Surrogate-model predictions

Formula & Functional & Remark & Work of separation [J m⁻²] \\
\hline
Bi$_2$Se$_3$(0001) [R-3m] with an YGe$_3$(021) [Cmcm] overlayer & ML-r2SCAN+rVV10 & this method failed a lab check: work of separation & 0.51 \\